Neural-network predictions

Compound	Method	Remark	φ_Bn [eV]
diyttrium carbide/zinc oxide (000-1) stack	ML-r2SCAN with HSE06 band edges	this method failed a lab check	-0.04
pentaniobium trisilicide/cadmium telluride (001) stack	ML-r2SCAN with HSE06 band edges	this method failed a lab check	0.46
rhodium dioxide/AlGaN2 (10-10) stack	ML-r2SCAN with HSE06 band edges	this method failed a lab check	2.56
Nb3Os/gallium nitride (000-1) stack	ML-r2SCAN with HSE06 band edges	this method failed a lab check	0.86
yttrium antimonide/silicon (110) stack	ML-r2SCAN with HSE06 band edges	this method failed a lab check	0.55
LaPd3/gallium arsenide (100) stack	ML-r2SCAN with HSE06 band edges	this method failed a lab check	0.56
tantalum hemicarbide/InGaP2 (001) stack	ML-r2SCAN with HSE06 band edges	this method failed a lab check	0.67
Mg2Au/silicon (100) stack, with interfacial Zr	ML-r2SCAN with HSE06 band edges	this method failed a lab check	0.37
Mo3S4 on diamond(001)	ML-r2SCAN with HSE06 band edges	this method failed a lab check	3.92
TaPt2/silicon (111) stack	ML-r2SCAN with HSE06 band edges	this method failed a lab check	0.68
VIr/aluminum antimonide (001) stack	ML-r2SCAN with HSE06 band edges	this method failed a lab check	1.05
YRh/O-terminated diamond (100) stack	ML-r2SCAN with HSE06 band edges	this method failed a lab check	4.33
Zr3Ir on ZnS(001)	ML-r2SCAN with HSE06 band edges	this method failed a lab check	0.96
Hf2Au/gallium nitride (10-10) stack	ML-r2SCAN with HSE06 band edges	this method failed a lab check	0.62
Ta5Sb4 on β-Ga2O3(001)	ML-r2SCAN with HSE06 band edges	this method failed a lab check	0.26
ReSi on 3C-SiC(110)	ML-r2SCAN with HSE06 band edges	this method failed a lab check	0.57
palladium/zinc oxide (000-1) stack	ML-r2SCAN with HSE06 band edges	this method failed a lab check	0.64
pentavanadium trisilicide/InAlP2 (001) stack	ML-r2SCAN with HSE06 band edges	this method failed a lab check	1.05
NbPt2/AlGaN2 (0001) stack	ML-r2SCAN with HSE06 band edges	this method failed a lab check	1.83
NbIr/H-terminated diamond (100) stack	ML-r2SCAN with HSE06 band edges	this method failed a lab check	4.47
IrGe/O-terminated diamond (110) stack	ML-r2SCAN with HSE06 band edges	this method failed a lab check	3.80
VIr/c-BN (110) stack	ML-r2SCAN with HSE06 band edges	this method failed a lab check	3.17
YGa2/AlGaN2 (0001) stack	ML-r2SCAN with HSE06 band edges	this method failed a lab check	1.57
HfGa3/silicon (111) stack, with interfacial Hf	ML-r2SCAN with HSE06 band edges	this method failed a lab check	0.38